Estimates, from a fitted model

# ML-estimated thermal conductivity [W/(m K)]; ML-estimated shear modulus [GPa]; ML-estimated Debye temperature [K]
LiSm0.4Lu0.6F4: 3.53, 35, 356
BaGeP2: 4.14, 25, 270
LiY0.97Er0.03F4: 5.3, 35, 426
AgRhSe2: 1.25, 22, 185
La3Pt: 2.90, 15, 148
KNa2P: 1.68, 15, 316
NaHf2BiS6: 0.90, 25, 233
Cu2Al: 123, 51, 375
CuGeIn2S2: 1.47, 26, 247
H6RuC4O4 (P21/m, #11): 2.57, 7.8, 266
P2S1.97Se0.03O3: 3.26, 10, 254
BaFPbBiS3: 0.71, 22, 199
SrAg2.09Ge1.91: 44.9, 34, 270
Rb0.03Ag0.97SbO3: 3.86, 65, 403
Sn1.2Ge1.8N4: 20.6, 100, 537
Ce6Mg23B (Fm-3m, #225): 3.21, 23, 284